Calculated results with some random noise added

compound & space group & system & theory & remark & result \\
\hline
SiC & - & +3 state of B on interstitial sites, 4H & approximate r2SCAN & - & diffusion barrier (within the (0 0 1) plane) 1.77 eV \\
cuprite Cu2O & - & mobile interstitial Br with charge +1 & approximate r2SCAN & The lowest form's or the saddle's largest moves, in the smaller cell and then in HSE06, add up to over 0.8 Å, so HSE06's value is less sure; At the lowest form the closed shell isn't the lowest electronic state; In r2SCAN, at the lowest form, the triplet lies only +0.01 eV from the closed shell before it relaxes, and no path was calculated in it & energy barrier for diffusion (excluding formation) (in all three dimensions) 0.34 eV \\
α-Al2O3 & R-3c & complex of a C_O substitution and Zn substituting for Al & approximate HSE06 & - & energy gain upon C_O(0) + Zn_Al(-1) → C_O–Zn_Al(-1) 0.24 eV \\
monoclinic HfO2 & P21/c & complex of an In_Hf substitution and substitutional Sr on the Hf sublattice & approximate HSE06 & the host may rearrange around In_Hf–Sr_Hf(0); the host may rearrange around Sr_Hf(+1) & binding energy (positive if they attract) (In_Hf(-1) + Sr_Hf(+1) → In_Hf–Sr_Hf(0)) 0.36 eV \\
GaN & - & Ge_Ga + V_Ga complex in the -2 charge state, wurtzite & approximate r2SCAN & - & migration barrier (within the (0 0 1) plane) 2.87 eV \\
rutile GeO2 & - & Ge vacancy beside F on the O site & approximate HSE06 & F_O–v_Ge(+1) can rearrange into a lower defect; the host may rearrange around F_O–v_Ge(+1); F_O–v_Ge can rearrange into a lower defect; v_Ge(0) can rearrange into a lower defect; the host may rearrange around v_Ge(0); v_Ge can rearrange into a lower defect & energy gain upon F_O(+1) + v_Ge(0) → F_O–v_Ge(+1) 1.37 eV \\
monoclinic ZrO2 & - & interstitial F atom immediately neighbouring substitutional Ge on the Zr site & approximate HSE06 & Ge_Zr–F_i can rearrange into a lower defect & ε(0/-1) − E_V 1.76 eV \\
YOF & R-3m & Si interstitial in the 0 charge state, rhombohedral & approximate HSE06 & In r2SCAN a form with the displaced host atom further from the guest, or the host further rearranged, lies up to 0.4 eV below the lowest compact form; In r2SCAN the search met a form with two or more host atoms on other elements' sites, 1.7 eV under the path's top & diffusion barrier (within the (0 0 1) plane) 1.22 eV \\
cubic diamond (C) & - & 1NN complex of the Si_C substitutional defect with the Si_C substitutional defect & approximate HSE06 & - & pair binding energy (Si_C(0) + Si_C(0) → Si_C–Si_C(0)) -2.63 eV \\
zircon-type HfSiO4 & - & single P atom replacing Si paired with an extra H atom between lattice sites at nearest-neighbour distance & approximate HSE06 & - & fixed-charge binding energy (q = -2) 0.02 eV \\
anatase TiO2 & - & N on O's site next to Y on Ti's site & approximate HSE06 & N_O–Y_Ti(+4) has rearranged away from the named sites; N_O–Y_Ti(+4) may not be converged; the host may rearrange around N_O–Y_Ti(+4) & +4/+1 ionization level above the VBM 2.02 eV \\
β-Ga2O3 & C2/m & extra Ga atom between lattice sites and a single N atom replacing O side by side & approximate HSE06 & - & equilibrium binding energy at mid-gap 1.78 eV \\